Estimates for ideal, clean interfaces

With ML-estimated r²SCAN+rVV10, we obtain for P63/mmc Ti(10-10) on Fm-3m LaTe(100) an interface separation energy of 2.07 J/m2. Calculations on the hexagonal Co (10-10)/AlN (11-20) interface with ML-estimated r²SCAN+rVV10 (remark: this method failed a lab check: work of separation) yield an interface separation energy of 2.16 J/m2. With ML-estimated r²SCAN+rVV10, we obtain for the Nb3Pt (110)/NdAlO3 (10-14) interface (remark: this method failed a lab check: work of separation) an interface separation energy of 2.5 J/m2. Calculations on P-6m2 WN(0001) on P-3m1 SrZn2As2(10-11) with ML-estimated r²SCAN+rVV10 (remark: this method failed a lab check: work of separation) yield an interface separation energy of 2.03 J/m2. Calculations on the In (110)/BaO2 (110) interface with ML-estimated r²SCAN+rVV10 (remark: this method failed a lab check: work of separation) yield an interface separation energy of 0.46 J/m2. With ML-estimated r²SCAN+rVV10, we obtain for R-3m PtCoO2(0001) on Pnma LaInO3(001) (remark: this method failed a lab check: work of separation) an interface separation energy of 3.15 J/m2. Calculations on the HfN (100)/InAs (100) interface with ML-estimated r²SCAN+rVV10 (remark: this method failed a lab check: work of separation) yield an interface separation energy of 1.73 J/m2. Calculations on the Ni2In3 (01-11)/Cr3Si (100) interface with ML-estimated r²SCAN+rVV10 yield an interface separation energy of 3.05 J/m2. With ML-estimated r²SCAN+rVV10, we obtain for Cmcm LaRh(001) on Fm-3m BaO(100) (remark: this method failed a lab check: work of separation) an interface separation energy of 0.91 J/m2. With ML-estimated r²SCAN+rVV10, we obtain for I4/mcm CoSn2(101) on Fm-3m Cu(110) an interface separation energy of 2.31 J/m2. Calculations on the WC (10-10)/MoN (10-10) interface with ML-estimated r²SCAN+rVV10 yield an interface separation energy of 4.26 J/m2. Calculations on the YMg (100)/GdSb (100) interface with ML-estimated r²SCAN+rVV10 yield an interface separation energy of 2.42 J/m2.